Surrogate-model predictions

| compound | theory | remark | work of separation [J/m²] |
|---|---|---|---|
| Ta₂Se (001) (P4/nmm) on top of Fe₄N (100) (Pm3̄m) | ML-estimated r2SCAN+rVV10 | - | 1.73 |
| Pt (110) (Fm3̄m) on top of Sb₂S₃ (101) (Pnma) | ML-estimated r2SCAN+rVV10 | this method failed a lab check: work of separation | 2.17 |
| YCu₅ (101̄0) (P6/mmm) on top of TmTl (100) (Pm3̄m) | ML-estimated r2SCAN+rVV10 | - | 2.86 |
| CaTi₂O₄ (001) (Cmcm) on top of ScNbO₄ (110) (P2/c) | ML-estimated r2SCAN+rVV10 | this method failed a lab check: work of separation | 1.44 |
| P4/nmm LaCuOSe(101) on Pm-3m SrTiO3(100) | ML-estimated r2SCAN+rVV10 | - | 1.51 |
| NbB (010) (Cmcm) on top of HfC (100) (Fm3̄m) | ML-estimated r2SCAN+rVV10 | - | 5.57 |
| NbIr₃ (100) (Pm3̄m) on top of CoCr₂O₄ (100) (Fd3̄m) | ML-estimated r2SCAN+rVV10 | this method failed a lab check: work of separation | 3.16 |
| Pt₂Te₃ (0001) (R3̄m) on top of WB₂ (0001) (P6₃/mmc) | ML-estimated r2SCAN+rVV10 | - | 2.06 |
| P41212 Ti5Si4(100) on P63/mmc Zn(0001) | ML-estimated r2SCAN+rVV10 | - | 2.48 |
| Nb₂C (100) (Pnma) on top of CdP₂ (100) (Pna2₁) | ML-estimated r2SCAN+rVV10 | this method failed a lab check: work of separation | 2.27 |
| SrRuO₃ (010) (Pnma) on top of ZnS (110) (F4̄3m) | ML-estimated r2SCAN+rVV10 | this method failed a lab check: work of separation | 0.62 |
| Pd (111)/TiO₂ (001) (brookite type) stack | ML-estimated r2SCAN+rVV10 | this method failed a lab check: a work of adhesion's change between two substrates | 1.16 |
| ScGe₂ (010) (Cmcm) on top of HfRu (110) (Pm3̄m) | ML-estimated r2SCAN+rVV10 | - | 3.76 |
| CoB (110) (Pnma) on top of ZrW₂ (100) (Fd3̄m) | ML-estimated r2SCAN+rVV10 | - | 5.44 |
| HfB₁₂ (111) (Fm3̄m) on top of Ti₂O₃ (0001) (R3̄c) | ML-estimated r2SCAN+rVV10 | - | 3.83 |
| CoAl (110) (Pm3̄m) on top of LaTe (100) (Fm3̄m) | ML-estimated r2SCAN+rVV10 | - | 1.7 |
| Ni₃Sn₄ (100) (C2/m) on top of CrB₄ (101) (Pnnm) | ML-estimated r2SCAN+rVV10 | - | 2.69 |
| Fm-3m Cu(100) on P42/mnm GeO2(110) | ML-estimated r2SCAN+rVV10 | this method failed a lab check: work of separation | 1.41 |
| Re (0001)/Al-terminated 211 MAX-type V₂AlC (0001) stack | ML-estimated r2SCAN+rVV10 | this method has passed no lab check, and failed one on pairs that react | 4.32 |
| Ir (110) (Fm3̄m) on top of Ge (111) (Fd3̄m) | ML-estimated r2SCAN+rVV10 | this method failed a lab check: work of separation | 3.64 |
| TiIr₃ (100) (Pm3̄m) on top of HfMo₂ (111) (Fd3̄m) | ML-estimated r2SCAN+rVV10 | - | 6.27 |
| Bi₂Ir₂O₇ (110) (Fd3̄m) on top of Na₃PaF₈ (110) (I4/mmm) | ML-estimated r2SCAN+rVV10 | this method failed a lab check: work of separation | 0.64 |
| TlCl (100) (Pm3̄m) on top of CaMoO₄ (001) (I4₁/a) | ML-estimated r2SCAN+rVV10 | - | 0.27 |
| ScSi (010) (Cmcm) on top of CdCN₂ (112̄0) (R3̄m) | ML-estimated r2SCAN+rVV10 | this method failed a lab check: work of separation | 1.73 |
| YH₂ (111) (Fm3̄m) on top of BP (110) (F4̄3m) | ML-estimated r2SCAN+rVV10 | this method failed a lab check: work of separation | 1.88 |
| Fm-3m Pb(111) on I4/mcm TiSb2(101) | ML-estimated r2SCAN+rVV10 | - | 1.04 |
| Zr (0001)/rock salt-type BaO (110) stack | ML-estimated r2SCAN+rVV10 | this method failed a lab check: a work of adhesion's change between two substrates | 2.18 |
| Ru₅Si₃ (110) (Pbam) on top of GeTe (111) (Fm3̄m) | ML-estimated r2SCAN+rVV10 | this method failed a lab check: work of separation | 2.23 |
| TiO₂ (101) (P4₂/mnm) on top of CaGa₄O₇ (100) (C2/c) | ML-estimated r2SCAN+rVV10 | - | 2.09 |
| F-43m GaSb(110) on R-3m CuRhO2(10-14) | ML-estimated r2SCAN+rVV10 | - | 1.43 |
| P-3m1 Ta2C(0001) on P213 CoSi(111) | ML-estimated r2SCAN+rVV10 | - | 5.32 |
| TaNi₂ (001) (I4/mmm) on top of Ba₂ZnAs₂ (010) (Ibam) | ML-estimated r2SCAN+rVV10 | this method failed a lab check: work of separation | 1.48 |